Predictions of a model fitted to DFT for possibly hypothetical materials.

Task: estimate the ML-r²SCAN+U and HSE06 result for Ba3Ni2O6 [P31m].
Answer: electronic dielectric constant 4.43

Task: estimate the ML-r²SCAN result for KNaH3 [P-1].
Answer: r2SCAN high-frequency relative permittivity 2.56

Task: estimate the ML-r²SCAN and r²SCAN+rVV10 result for RbAgSe [P4/nmm].
Answer: electronic dielectric constant 5.45

Task: estimate the ML-r²SCAN result for o-MgB12C2.
Answer: r2SCAN high-frequency relative permittivity 7.38

Task: estimate the ML-r²SCAN result for La2Si2O7 (lanthanum disilicate) [C2/m].
Answer: electronic dielectric constant 3.12

Task: estimate the ML-HSE06 result for La3Ni2Bi6Au5O24 [C2/c].
Answer: electronic dielectric constant 6.01

Task: estimate the ML-r²SCAN result for RbCd(NO2)3 [R3].
Answer: electronic dielectric constant 2.71

Q: What does ML-r²SCAN give for Ba4Na2SrSiS8 [I-42m]?
A: The electronic dielectric constant is 4.38.